Neural-network predictions for materials that may not exist (not simulated directly).

Be11Zn3S13 (P-1)
functional: ML-r2SCAN and PBEsol+U
static dielectric constant κ: 8.7

InCu2BiAsPO10 (P-1)
functional: ML-r2SCAN and HSE06
static dielectric constant κ: 13.6

monoclinic ordered Y₂Te₂Mo₁.₅W₁.₅O₁₆ (C2/c)
functional: ML-r2SCAN meta-GGA
static dielectric constant κ: 14.3

orthorhombic AlGaSeZn (Pmn2₁)
functional: ML-r2SCANh
static dielectric constant κ: 14.6

monoclinic AgCoNiO₄ (P2/c)
functional: ML-r2SCAN+U and HSE06
static dielectric constant κ: 10.5

orthorhombic ordered SrHf₀.₂₅Ti₀.₇₅O₃ (Cmmm)
functional: ML-r2SCAN meta-GGA
static dielectric constant κ: 142

Nd2Mn2O7 (I41/amd)
functional: ML-r2SCAN+U+rVV10 and HSE06
static dielectric constant κ: 26.1

monoclinic C₃H₅KN₂O₅ (Pm)
functional: ML-r2SCAN and r2SCAN+rVV10
static dielectric constant κ: 4.60

tetragonal Al₂HgSe₄ (I4̄)
functional: ML-r2SCAN and r2SCAN+rVV10
static dielectric constant κ: 10.8

Ba2Sr4Pa3Sb3As6 (C2/c)
functional: ML-r2SCAN+rVV10
static dielectric constant κ: 23.3

monoclinic diphosphorus trisulfide (P2₁/c)
functional: ML-r2SCAN and r2SCAN+rVV10
static dielectric constant κ: 7.5

ZrTaAsO6 (P42nm)
functional: ML-r2SCAN+U and HSE06
static dielectric constant κ: 36.6